formula & space group & functional & ΔE_f with SOC [eV/atom] \\
\hline
Pt7Te12 & P-1 & ML-r²SCAN+rVV10 & -0.35 \\
Rh3IrGe4 & Pm & ML-r²SCAN & -0.50 \\
Sr₂SnS₄ & Ama2, No. 40 & ML-r²SCAN+rVV10 & -1.65 \\
TiNi₂In₅ & I4/mmm, No. 139 & ML-r²SCAN & -0.11 \\
Rb2K2ZrPo4 & Pbcn & ML-r²SCAN+rVV10 & -0.99 \\
Tb₅Sb₃ & P6₃/mcm, No. 193 & ML-r²SCAN+rVV10 & -1.13 \\
Ba2AlZn4SnPt2 & Pm & ML-r²SCAN & -0.57 \\
ordered Zr₁.₅Ti₀.₅Ge & P4mm, No. 99 & ML-r²SCAN & -0.74 \\
Ba₅Sr₁₀In₃Bi₂ & Cm, No. 8 & ML-r²SCAN & -0.50 \\
Sr₃AlIn₃Ge₂ & P6̄2m, No. 189 & ML-r²SCAN & -0.53 \\
ScIrPt & F4̄3m, No. 216 & ML-r²SCAN & -0.88 \\
Ta3Bi & P63/mmc & ML-r²SCAN+rVV10 & 0.15 \\
Sr₁₃Ta₂Ni₆Rh₂ & P6₃/mmc, No. 194 & ML-r²SCAN & -0.07 \\
Na3Tl(VO4)2 & I41/a & ML-r²SCAN & -2.13 \\
Ba₂PdAg₃Ge₄ & P4̄m2, No. 115 & ML-r²SCAN & -0.39 \\
Ca₂BaPt & Cmcm, No. 63 & ML-r²SCAN & -0.55 \\